Estimates for ideal, clean interfaces

Compound; Theory; Remark; W_sep [J m-2]
TbHg (100)/V6Si5 (010); ML-r2SCAN+rVV10; -; 3.37
YRh2 (100)/Si3Ge (110) [diamond structure (100)]; ML-r2SCAN+rVV10; this method failed a lab check: work of separation; 4.41
Nb4N5 (100)/Ir (111); ML-r2SCAN+rVV10; -; 3.22
Pd2Si (0001)/LaSn3 (111); ML-r2SCAN+rVV10; -; 2.31